The ML-estimated lattice thermal conductivity of Sr₀.₉₄Os₃.₂Fe₀.₈Sb₁₂.₀₈ is 1.56 W/m·K.

The ML-estimated lattice thermal conductivity of TiGaCo is 9.6 W/m·K.

The ML-estimated lattice thermal conductivity of TaCoIn is 3.41 W/m·K.